Compound; Method; Remark; Unrelaxed interfacial separation energy per unit area [J/m2]
largely disordered RuZr/a-HfO2; ML-DFT-r2SCAN; a learned potential made the glass; 3.89
Ag3Sc/a-HfO2; ML-DFT-r2SCAN; a learned potential made the glass; 2.37
crystalline W3Si/a-HfO2, interfacial oxygen 4.5 nm⁻²; ML-DFT-r2SCAN; a learned potential made the glass; 3.15
crystalline Pt3Sc/a-Al2O3, interfacial oxygen 4.5 nm⁻²; ML-DFT-r2SCAN; a learned potential made the glass; 3.04
GaV/a-HfSiO4; ML-DFT-r2SCAN; a learned potential made the glass; 0.46
Cu3La on amorphous Al2O3 with 7 O/nm² between them; ML-DFT-r2SCAN; a learned potential made the glass; 2.75
TaCa/a-Al2O3, interfacial oxygen 4.5 nm⁻²; ML-DFT-r2SCAN; a learned potential made the glass; 2.49
crystalline Ti3ScN4/a-Al2O3; ML-DFT-r2SCAN; a learned potential made the glass; 1.25
NbTa/a-Al2O3; ML-DFT-r2SCAN; a learned potential made the glass; 2.99
Pb3Ru on amorphous Al2O3; ML-DFT-r2SCAN; a learned potential made the glass; 0.22
Hf/a-SiO2; ML-DFT-r2SCAN; a learned potential made the glass; 3.22
CuRu/a-ZrO2; ML-DFT-r2SCAN; a learned potential made the glass; 1.48
TiV on amorphous Al2O3 with 2 O/nm² between them; ML-DFT-r2SCAN; a learned potential made the glass; 3.29
crystalline WAlN2 on amorphous ZrO2 with 2 O/nm² between them; ML-DFT-r2SCAN; a learned potential made the glass; 4.29
Sn3Re/a-Al2O3; ML-DFT-r2SCAN; a learned potential made the glass; 0.36
largely disordered CdSc/a-HfO2, interfacial oxygen 4.5 nm⁻²; ML-DFT-r2SCAN; a learned potential made the glass; 3.98